| Crystal | Symmetry | Case | Method | Remark | Result |
|---|---|---|---|---|---|
| amorphous Hf96Y4 oxide | - | - | ML-r2SCAN | a learned potential made the glass | zero-frequency dielectric constant 19.2 |
| InGaAs (In content 43.75%)–In0.1875Al0.8125As0.8125Sb0.1875 heterointerface (substrate: InP(001)) | - | - | ML-HSE06 + SOC | this method failed a lab check | valence band offset ΔEv (positive if lower in In0.1875Al0.8125As0.8125Sb0.1875) 0.20 eV |
| Al(111) on LaAlO3(10−10) | - | - | ML-r²SCAN+rVV10 with HSE06 band edges | - | electron injection barrier 1.26 eV |
| trigonal AlAs3CdSi | P3_1, trigonal | - | ML-r2SCAN | - | estimated band-gap energy 1.26 eV |
| Ca3RhBi3 | Immm | (010) surface | ML-r2SCAN | - | workfunction 3.51 eV |
| Co5Os3Pd10Ru6 | Cmmm | (111) surface | ML-r2SCAN | - | workfunction 4.72 eV |
| rhombohedral BaOPTl | R-3m, rhombohedral | - | ML-r2SCAN | - | isotopically pure average lattice thermal conductivity at 300 K (r2SCAN, BTE) 2.94 W/(m K) |
| amorphous As93Ti7 oxide | - | - | ML-r2SCAN | a learned potential made the glass | per-atom formation energy -1.86 eV per atom |